Surrogate-model predictions for known or invented materials.

ML-r²SCAN+U run on Sr₃Ga₂O₆ (R3̄m), for T = 300 K finished: lattice thermal conductivity without isotope scattering = 1.92 W m⁻¹ K⁻¹